Q: What does ML-DFT-r2SCAN give for MoPd$_{2}$Ba intermetallic in P4/mmm?
A: The ε″ (interband, 3 eV) is 14.3.

Task: estimate the ML-DFT-r2SCAN result for ScZrPd$_{6}$ intermetallic in R$\bar{3}$m.
Answer: ε″ (interband, 3 eV) 22.0

Task: estimate the ML-DFT-r2SCAN result for YNi$_{5}$Sn$_{2}$ intermetallic in Immm.
Answer: ε″ (interband, 3 eV) 9.8

Q: What does ML-DFT-r2SCAN give for perovskite-type LuRh$_{3}$B?
A: The ε″ (interband, 3 eV) is 16.5.

Q: What does ML-DFT-r2SCAN give for the strontium calcium rhodium nitride SrCaRh$_{2}$N$_{2}$ in P$\bar{4}$m2?
A: The ε″ (interband, 3 eV) is 6.25.

Q: What does ML-DFT-r2SCAN give for Mn$_{4}$MgPt$_{3}$ intermetallic in P4/mmm?
A: The ε″ (interband, 3 eV) is 14.7.

Q: What does ML-r²SCAN+rVV10 give for Ba$_{3}$GaBi intermetallic in C2/m?
A: The ε″ (interband, 3 eV) is 9.2.

Task: estimate the ML-r²SCAN+rVV10 result for ordered Ba$_{2.5}$Sr$_{2.5}$Bi$_{3}$ in Amm2.
Answer: ε″ (interband, 3 eV) 12.4

Task: estimate the ML-DFT-r2SCAN result for the gold indium germanide Au$_{4}$In$_{3}$Ge$_{3}$ in P3m1.
Answer: ε″ (interband, 3 eV) 10.9

Q: What does ML-DFT-r2SCAN give for CoCu$_{3}$ intermetallic in Pm$\bar{3}$m?
A: The ε″ (interband, 3 eV) is 9.6.

Task: estimate the ML-DFT-r2SCAN result for the zinc silicide Zn$_{2}$Si in Fd$\bar{3}$m.
Answer: ε″ (interband, 3 eV) 17.8

Q: What does ML-DFT-r2SCAN give for the zirconium palladium antimonide ZrPdSb in P$\bar{6}$2m?
A: The ε″ (interband, 3 eV) is 15.1.

Q: What does ML-DFT-r2SCAN give for the zirconium germanide Zr$_{5}$Ge$_{3}$ in P6$_{3}$/mcm?
A: The ε″ (interband, 3 eV) is 13.2.

Task: estimate the ML-DFT-r2SCAN result for MnCoV$_{2}$ intermetallic in Pmc2$_{1}$.
Answer: ε″ (interband, 3 eV) 26.1

Task: estimate the ML-DFT-r2SCAN result for the scandium gallium sulfide Sc$_{2}$GaS in Cmcm.
Answer: ε″ (interband, 3 eV) 7.20

Q: What does ML-DFT-r2SCAN give for Sc$_{5}$Mn$_{4}$Pt intermetallic in P4/mmm?
A: The ε″ (interband, 3 eV) is 9.5.